Machine-learning estimates, not calculations

Compound & Functional & Remark & W$_{sep}$ [J m⁻²] \\
\hline
hexagonal LaCu$_2$(0001)/cubic YZn(100) junction & ML-predicted r2SCAN+rVV10 & - & 3.09 \\
tetragonal Hf$_2$Ge(211)/face-centered cubic Pt(100) junction & ML-predicted r2SCAN+rVV10 & - & 5.67 \\
monoclinic ZrTe$_3$(001)/hexagonal VB$_2$(10$\bar{1}$1) junction & ML-predicted r2SCAN+rVV10 & - & 0.96 \\
P4/nmm Bi2OS2(001) on I4mm Pb2ZrTiO6(100) [perovskite (110)] & ML-predicted r2SCAN+rVV10 & - & 0.74 \\
tetragonal Ir$_3$Si(001)/monoclinic HfSe$_3$(001) junction & ML-predicted r2SCAN+rVV10 & this method failed a lab check: work of separation & 1.6 \\
L12 ThRh$_3$(111)/monoclinic HfS$_3$(001) junction & ML-predicted r2SCAN+rVV10 & this method failed a lab check: work of separation & 1.77 \\
B35 CoSn(10$\bar{1}$0)/trigonal TiSe$_2$(0001) junction & ML-predicted r2SCAN+rVV10 & - & 1.05 \\
P42/mnm Ti2N(110) on Fm-3m Pt(100) & ML-predicted r2SCAN+rVV10 & - & 6.12 \\
P63/mmc Be(10-11) on P63/mmc NiAs(10-10) & ML-predicted r2SCAN+rVV10 & - & 1.94 \\
tetragonal PaAs$_2$(001)/trigonal Te(10$\bar{1}$0) junction & ML-predicted r2SCAN+rVV10 & this method failed a lab check: work of separation & 0.59 \\
hexagonal Hf(0001)/tetragonal CuAl$_2$(110) junction & ML-predicted r2SCAN+rVV10 & - & 3.51 \\
orthorhombic Mo$_2$C(101)/rhombohedral KSmS$_2$(0001) junction & ML-predicted r2SCAN+rVV10 & this method failed a lab check: work of separation & 0.83 \\
Pm-3m VIr3(110) on P-6m2 NbN(10-10) & ML-predicted r2SCAN+rVV10 & - & 3.26 \\
NiAl(110) on top of Sb$_2$O$_3$(100) (valentinite structure) & ML-predicted r2SCAN+rVV10 & this method failed a lab check: a work of adhesion's change between two substrates & 0.39 \\
W(110) on top of Ta$_2$Si(112) (CuAl2 structure) & ML-predicted r2SCAN+rVV10 & this method has passed no lab check, and failed one on pairs that react & 4.84 \\
cubic CuBr(100)/cubic SrTiO$_3$(100) junction & ML-predicted r2SCAN+rVV10 & - & 0.85 \\
body-centered cubic K(110)/orthorhombic SrZnO$_2$(001) junction & ML-predicted r2SCAN+rVV10 & this method failed a lab check: work of separation & 0.68 \\
body-centered cubic Li(100)/hexagonal Pt$_2$B(0001) junction & ML-predicted r2SCAN+rVV10 & - & 2.9 \\
rhombohedral Ga$_2$O$_3$(01$\bar{1}$2)/monoclinic YTaO$_4$(001) junction & ML-predicted r2SCAN+rVV10 & - & 2.22 \\
I-4 Ni3P(110) on P6222 TaGe2(0001) & ML-predicted r2SCAN+rVV10 & - & 2.81 \\
α-Co$_2$Si(100)/cubic LaMg(100) junction & ML-predicted r2SCAN+rVV10 & - & 3.8 \\
hexagonal NbN(10$\bar{1}$1)/tetragonal Ba$_2$Nb$_5$O$_9$(001) junction & ML-predicted r2SCAN+rVV10 & - & 2.32 \\
hexagonal close-packed Os(0001)/monoclinic Bi$_2$Se$_3$O$_{10}$(110) junction & ML-predicted r2SCAN+rVV10 & this method failed a lab check: work of separation & 1.3 \\
Fm-3m InTe(111) on R-3m RbTmO2(0001) & ML-predicted r2SCAN+rVV10 & this method failed a lab check: work of separation & 0.49 \\